Estimates, from a fitted model

# ML-estimated specific electrical resistance [μΩ cm]; ML-estimated tensile modulus [GPa]
Pt3V4, 100 258
BaFe2N0.98P1.02, 130 156